At the ML-r2SCAN+rVV10 level, Rb5Hg2Sb2H3 (P21/m) shows a CBM effective mass of 0.39 m_0.
At the ML-r2SCAN+U level, magnesium nickel oxide (Mg4NiO5) (C2/m) shows a CBM effective mass of 6.9 m_0.
According to ML-r2SCAN+U, magnesium niobium vanadium oxide (Mg14NbV3O19) (I41/amd) has a CBM effective mass of 1.09 m_0.
At the ML-r2SCAN+rVV10 level, cesium silver lutetium chloride (Cs2AgLuCl6) (Fm-3m) shows a CBM effective mass of 0.41 m_0.
At the ML-r²SCAN level, CaGe2MoO8 (P42/nmc) shows a CBM effective mass of 1.44 m_0.
According to ML-r²SCAN, Na4Al2InGaS8 (I-4) has a CBM effective mass of 0.36 m_0.
At the ML-r2SCAN+rVV10 level, C15H18O2Ti (P21) shows a CBM effective mass of 15.3 m_0.
According to ML-r²SCAN, InGeO3 (P1) has a CBM effective mass of 0.57 m_0.
According to ML-r²SCAN, Fr2Tl3OsO6 (C2/m) has a CBM effective mass of 1.23 m_0.
According to ML-r2SCAN+U, barium tin ruthenium oxide (Ba3SnRu2O9) (Cmcm) has a CBM effective mass of 7.9 m_0.
At the ML-r²SCAN level, Rb2KZrSeClF4 (Imm2) shows a CBM effective mass of 2.8 m_0.
According to ML-r2SCAN+rVV10, C12H10N2HfS2 (Cm) has a CBM effective mass of 4.8 m_0.